Machine-learning estimates, not calculations

With ML-r2SCAN+rVV10, we obtain for the CrB-type tantalum monoboride (010)/trigonal SrMg<sub>2</sub>Sb<sub>2</sub> (10-11) interface (remark: this method failed a lab check: work of separation) a work of separation of 1.9 J/m².

Calculations on AgMg (110) in contact with YLF (101) (scheelite structure) with ML-r2SCAN+rVV10 (remark: this method failed a lab check: a work of adhesion's change between two substrates) yield a work of separation of 0.5 J/m².

Calculations on Pm-3m Cu3Au(100) on I41/a CaWO4(001) with ML-r2SCAN+rVV10 (remark: this method failed a lab check: work of separation) yield a work of separation of 0.8 J/m².

Calculations on the rhombohedral antimony telluride (0001)/cubic strontium fluoride (111) interface with ML-r2SCAN+rVV10 yield a work of separation of 0.3 J/m².